These calculated values have been blurred a little, so none is exact

crystal, symmetry, case, theory, remark, result
4H-silicon carbide, P63mc, pair made of antisite C on the Si sublattice and antisite Si on the C sublattice (C_Si–Si_C), approximate HSE06 hybrid DFT, -, "complex binding energy ((C_Si-Si_C)× formed from C_Si× + Si_C×, isolated defects minus complex) 2.25 eV"
sinoite (disilicon dinitride oxide), -, pair made of F incorporated on the O sublattice and H in an interstitial position (F_O–H_i), approximate HSE06 hybrid DFT, -, "complex binding energy (EF at the CBM, isolated defects minus complex) -0.1 eV"
HfZrO4 (HZO), Pc, "pair made of Ta incorporated on the Hf sublattice and a vacancy on the O sublattice (Ta_Hf–V_O), alloy in an ordered configuration", approximate HSE06 hybrid DFT, -, "complex binding energy ((Ta_Hf-V_O)• formed from Ta_Hf• + V_O×, isolated defects minus complex) 0.14 eV"
CuAu-type InGaAs2, -, "pair made of Sn incorporated on the In sublattice and a vacancy on the Ga sublattice (Sn_In–V_Ga), alloy in an ordered configuration", approximate HSE06 hybrid DFT, Sn_In–v_Ga can rearrange into a lower defect; v_Ga can rearrange into a lower defect, "complex binding energy ((Sn_In-V_Ga)′ formed from Sn_In• + V_Ga′′, isolated defects minus complex) 0.24 eV"
m-hafnium oxide, -, pair made of S incorporated on the O sublattice and Ti incorporated on the Hf sublattice (S_O–Ti_Hf), approximate HSE06 hybrid DFT, -, "complex binding energy (neutral pair from neutral constituents, isolated defects minus complex) 0.92 eV"
zircon-type hafnium silicate, -, pair made of Ti incorporated on the Hf sublattice and Y incorporated on the Hf sublattice (Ti_Hf–Y_Hf), approximate HSE06 hybrid DFT, -, "complex binding energy ((Ti_Hf-Y_Hf)′′ formed from Ti_Hf′ + Y_Hf′, isolated defects minus complex) -0.28 eV"
Pt (platinum), Fm-3m, "migration of the Zr_Pt–V_Pt pair, fcc", approximate r2SCAN meta-GGA, -, migration barrier for 3D percolation 1.14 eV
cubic scandium oxide, -, pair made of Mg incorporated on the Sc sublattice and Si incorporated on the Sc sublattice (Mg_Sc–Si_Sc), approximate HSE06 hybrid DFT, -, "complex binding energy ((Mg_Sc-Si_Sc)′′ formed from Mg_Sc′ + Si_Sc′, isolated defects minus complex) 0.24 eV"
zinc blende gallium arsenide, F-43m, pair made of C incorporated on the As sublattice and N incorporated on the As sublattice (C_As–N_As), approximate HSE06 hybrid DFT, -, "complex binding energy (EF at the CBM, isolated defects minus complex) -0.27 eV"
alpha-alumina, -, pair made of Ge incorporated on the Al sublattice and N incorporated on the O sublattice (Ge_Al–N_O), approximate HSE06 hybrid DFT, -, (+1/0) defect level above the top of the valence band 2.27 eV
cubic calcium fluoride, -, pair made of interstitial F and interstitial F (F_i–F_i), approximate HSE06 hybrid DFT, -, (-1/-2) defect level above the top of the valence band 1.87 eV
zinc blende SiGe, -, "pair made of Sb incorporated on the Si sublattice and a vacancy on the Ge sublattice (Sb_Si–V_Ge), alloy in an ordered configuration", approximate HSE06 hybrid DFT, Sb_Si–v_Ge(-1) can rearrange into a lower defect; Sb_Si–v_Ge(-2) can rearrange into a lower defect; Sb_Si–v_Ge can rearrange into a lower defect, (-1/-2) defect level above the top of the valence band 1.3 eV
β-Ga2O3, C2/m, S on O's site next to Si on Ga's site, approximate HSE06 hybrid DFT, S_O–Si_Ga(+7) may not be converged; S_O–Si_Ga(+5) has rearranged away from the named sites; S_O–Si_Ga(+5) may not be converged; the host may rearrange around S_O–Si_Ga(+5); the host may rearrange around S_O–Si_Ga(+7), (+7/+5) defect level above the top of the valence band 0.34 eV
h-boron nitride, P63/mmc, pair made of C incorporated on the N sublattice and C incorporated on the N sublattice (C_N–C_N), approximate HSE06 hybrid DFT, -, "complex binding energy (neutral pair from neutral constituents, isolated defects minus complex) -0.57 eV"
YF3, Pnma, "Sb migration by the interstitial mechanism, orthorhombic, charge -1", approximate HSE06 hybrid DFT, "The r2SCAN search in 64 sites also met a path whose top is at only about 0.5 eV; The lowest form's or the saddle's largest moves, in the smaller cell and then in HSE06, add up to over 0.8 Å, so HSE06's value is less sure", energy barrier for migration within the (0 1 0) plane 0.81 eV
hexagonal La2O3, P-3m1, vacancy of O next to interstitial H, approximate HSE06 hybrid DFT, the atom fills the vacancy, "complex binding energy (neutral pair from neutral constituents, isolated defects minus complex) 3.22 eV"
wurtzite GaN, P63mc, C on N's site next to Fe on Ga's site, approximate HSE06 hybrid DFT, -, "complex binding energy ((C_N-Fe_Ga)× formed from C_N× + Fe_Ga×, isolated defects minus complex) 0.72 eV"
Ta (tantalum), Im-3m, "migration of the Sn_Ta–V_Ta pair, bcc", approximate r2SCAN meta-GGA, -, migration barrier for 3D percolation 1.06 eV
α-quartz silica, P3221, pair made of B incorporated on the Si sublattice and a vacancy on the O sublattice (B_Si–V_O), approximate HSE06 hybrid DFT, -, (0/-1) defect level above the top of the valence band 5.34 eV
m-zirconia, -, pair made of Si incorporated on the Zr sublattice and Ta incorporated on the Zr sublattice (Si_Zr–Ta_Zr), approximate HSE06 hybrid DFT, some electrons of Si_Zr–Ta_Zr(-2) may be the host's own, (-1/-2) defect level below the bottom of the conduction band -0.16 eV
diamond cubic silicon, Fd-3m, pair made of substitutional As and substitutional Pt (As_Si–Pt_Si), approximate HSE06 hybrid DFT, -, (+1/0) defect level above the top of the valence band 0.23 eV
2H-molybdenum disulfide, P63/mmc, pair made of C incorporated on the S sublattice and a vacancy on the Mo sublattice (C_S–V_Mo), approximate HSE06 hybrid DFT, C_S–v_Mo can rearrange into a lower defect, "complex binding energy (neutral pair from neutral constituents, isolated defects minus complex) 2.16 eV"
bixbyite indium oxide, -, pair made of N incorporated on the O sublattice and F in an interstitial position (N_O–F_i), approximate HSE06 hybrid DFT, N_O–F_i can rearrange into a lower defect, (-1/-2) defect level below the bottom of the conduction band 0.69 eV
beta-silicon nitride, -, pair made of a vacancy on the Si sublattice and O in an interstitial position (V_Si–O_i), approximate HSE06 hybrid DFT, v_Si–O_i can rearrange into a lower defect; v_Si can rearrange into a lower defect, "complex binding energy ((V_Si-O_i)••• formed from V_Si× + O_i• + 2 h⁺, isolated defects minus complex) 4.48 eV"